These calculated values have been blurred a little, so none is exact.

[approximate HSE06] The maximum saddle-point energy of jumps in which the solute moves for Ti migration by the vacancy mechanism in ZrO2 (P21/c, monoclinic, on Zr's site, paired with a vacancy of Zr, charge -4) is 2.11 eV.
Estimated maximum saddle-point energy of jumps in which the solute moves for N migration by the vacancy mechanism in SiC (F-43m, 3C, on C's site, paired with a vacancy of C, charge +1) (approximate HSE06): 3.7 eV.
Modelling V_Co-mediated Au_Co diffusion in fluorite-type CoSi2 with approximate r2SCAN, one finds that the maximum saddle-point energy of jumps in which the solute moves is about 2.45 eV.
Within the approximate r2SCAN approximation, the maximum saddle-point energy of jumps in which the solute moves for V_Ta-mediated Mn_Ta diffusion in bcc Ta takes the value about 1.33 eV.
For a system consisting of V_O-mediated Cl_O diffusion in zircon-type ZrSiO4 (q = +3), the approximate r2SCAN maximum saddle-point energy of jumps in which the solute moves is 3.34 eV.
For V_As-mediated Se_As diffusion in zinc-blende GaAs (q = -2), we find the approximate HSE06 maximum saddle-point energy of jumps in which the solute moves to be about 3.28 eV.
With exchange and correlation described by approximate HSE06, the maximum saddle-point energy of jumps in which the solute moves for V_Ga-mediated Al_Ga diffusion in β-Ga2O3 (q = -3) (remark: r2SCAN's barrier changed by -0.31 eV from the smaller supercell to the larger, so it may not be converged in the cell's size) is about 2.1 eV.
Within approximate r2SCAN, the maximum saddle-point energy of jumps in which the solute moves for In migration by the vacancy mechanism in TiO2 (P42/mnm, rutile, on Ti's site, paired with a vacancy of Ti, charge -5) (remark: The guest and the vacancy have formal charges of one sign, so they may repel, and be kept together only by the definition) comes to about 2.3 eV.
